Estimates for ideal, clean interfaces

hexagonal Ti3Se4(10-10)/cubic Cs2ZrCl6(100) interface by ML-predicted r²SCAN+rVV10 (remark: this method failed a lab check: work of separation) → ideal work of separation 0.5 J/m^2
F-43m BP(100) on P42/mnm TiO2(110) by ML-predicted r²SCAN+rVV10 → ideal work of separation 1.8 J/m^2
cubic Au(100)/hexagonal Cd(10-10) interface by ML-predicted r²SCAN+rVV10 → ideal work of separation 2.3 J/m^2
orthorhombic AuSn4(110)/cubic V3Ge(110) interface by ML-predicted r²SCAN+rVV10 → ideal work of separation 3.4 J/m^2
Cd(0001)/PtSi(210) interface by ML-predicted r²SCAN+rVV10 (remark: this method has passed no lab check, and failed one on pairs that react) → ideal work of separation 1.6 J/m^2
tetragonal Ba3In2O6(001)/orthorhombic Sr3P4(100) interface by ML-predicted r²SCAN+rVV10 → ideal work of separation 0.6 J/m^2
monoclinic ScNbO4(110)/cubic CdSe(110) interface by ML-predicted r²SCAN+rVV10 → ideal work of separation 0.5 J/m^2
cubic VN(100)/cubic TmAu(110) interface by ML-predicted r²SCAN+rVV10 → ideal work of separation 2.1 J/m^2
cubic ZrRu(110)/cubic TmIn3(110) interface by ML-predicted r²SCAN+rVV10 → ideal work of separation 3.1 J/m^2
tetragonal CuGaS2(110)/cubic Bi2Sn2O7(110) interface by ML-predicted r²SCAN+rVV10 → ideal work of separation 0.7 J/m^2
hexagonal MoP(10-10)/hexagonal Nb3S4(11-20) interface by ML-predicted r²SCAN+rVV10 → ideal work of separation 1.1 J/m^2
cubic ThRh3(110)/cubic Mg2GeO4(110) interface by ML-predicted r²SCAN+rVV10 (remark: this method failed a lab check: work of separation) → ideal work of separation 2.5 J/m^2
tetragonal WSi2(110)/tetragonal BaTe3(100) interface by ML-predicted r²SCAN+rVV10 (remark: this method failed a lab check: work of separation) → ideal work of separation 1.4 J/m^2
cubic Al(110)/orthorhombic PdSe2(001) interface by ML-predicted r²SCAN+rVV10 (remark: this method failed a lab check: work of separation) → ideal work of separation 0.9 J/m^2
tetragonal CoPt(101)/tetragonal FeGa3(111) interface by ML-predicted r²SCAN+rVV10 (remark: this method failed a lab check: work of separation) → ideal work of separation 2.9 J/m^2
Pm-3m Sr3BiN(100) on Ibam Ba2ZnBi2(010) by ML-predicted r²SCAN+rVV10 → ideal work of separation 0.8 J/m^2